These calculated values have been blurred a little, so none is exact.

Within approximate HSE06, the segregation energy (from the interior of Si0.5Ge0.5) for substitutional N on Ge or Si sites at the Si0.5Ge0.5/Si(111) interface (sheet concentration of 1.95×10¹⁴ atoms/cm²) (remark: another sort of site lies lower; the alloy is an ordered stand-in) comes to -0.25 eV.
The table lists the approximate r2SCAN segregation energy (from the interior of Si0.5Ge0.5) for substitutional C on Ge or Si sites at the Si0.5Ge0.5/Si(111) interface (sheet concentration of 0.65×10¹⁴ atoms/cm²) (remark: the alloy is an ordered stand-in) as -0.1 eV.
The value we adopt for the approximate r2SCAN segregation energy (from the interior of AlN) of the O-on-N substitutional defect at the interface of AlN on (0001)-oriented GaN (sheet concentration of 0.71×10¹⁴ atoms/cm²) is 0.00 eV.
Approximate HSE06 puts the segregation energy (from the interior of Si) for N in place of Ge or Si at the interface of Si0.5Ge0.5 on Si(110) (1.19×10¹⁴ per cm²) (remark: another sort of site lies lower; the alloy is an ordered stand-in) at about -0.1 eV.
The predicted segregation energy (from the interior of Ge) for Ga_Ge or Ga_Si at the Ge/Si(001) interface (sheet concentration of 1.69×10¹⁴ atoms/cm²), using approximate r2SCAN, is 0.1 eV.
Using approximate HSE06, we find that the segregation energy (from the interior of Si0.25Ge0.75) for As_Ge or As_Si at the Ge/Si0.25Ge0.75(001) heterointerface (sheet concentration of 1.59×10¹⁴ atoms/cm²) (remark: the alloy is an ordered stand-in) is 0.0 eV.
As for Al_Ge at the GaAs/Ge(110) heterointerface (sheet concentration of 1.46×10¹⁴ atoms/cm²), the segregation energy (from the interior of Ge) with approximate r2SCAN comes out at about -0.2 eV.
The approximate r2SCAN value of the segregation energy (from the interior of Si0.5Ge0.5) for substitutional Pb on Ge or Si sites at the Si0.5Ge0.5/Si(001) interface (sheet concentration of 1.69×10¹⁴ atoms/cm²) (remark: the alloy is an ordered stand-in) is about -0.04 eV.
For the segregation energy (from the interior of GaAs) for Mg in place of Al or Ga at the interface of AlAs on GaAs(001) (1.56×10¹⁴ per cm²), the approximate r2SCAN value is about 0.01 eV.
In the approximate r2SCAN description of B in place of Ga or In at the interface of In0.5Ga0.5P on GaAs(001) (1.56×10¹⁴ per cm²), the segregation energy (from the interior of GaAs) is about -0.09 eV.
Applied to substitutional Zn on Ge or Si sites at the Si0.5Ge0.5/Si(110) interface (sheet concentration of 1.19×10¹⁴ atoms/cm²) (remark: the alloy is an ordered stand-in), approximate r2SCAN gives the segregation energy (from the interior of Si0.5Ge0.5) as 0.0 eV.
The segregation energy (from the interior of Ge) for N in place of Ge or Si at the interface of Ge on Si(110) (1.59×10¹⁴ per cm²) (remark: another sort of site lies lower), according to approximate HSE06, is about -0.63 eV.
With exchange and correlation described by approximate r2SCAN, the segregation energy (from the interior of GaAs) for Sb in place of As at the interface of AlAs on GaAs(001) (1.56×10¹⁴ per cm²) is -0.03 eV.
Entry for Cu_i at the Si0.5Ge0.5/Ge(001) heterointerface (sheet concentration of 1.55×10¹⁴ atoms/cm²) (remark: another sort of site lies lower; the alloy is an ordered stand-in): approximate HSE06 segregation energy (from the interior of Ge) = about -0.36 eV.
